Estimated by a model fitted to DFT

Calculations on Be(C)–In(C) in diamond (C) with estimated HSE06 (remark: shallow levels aren't counted) yield a (+1/0) donor level above the valence band of 0.62 eV. With ML-HSE06, we obtain for F(i)–Ni(i) in 3C-GaP (remark: shallow levels aren't counted) a (0/-1) acceptor level above the valence band of 0.96 eV.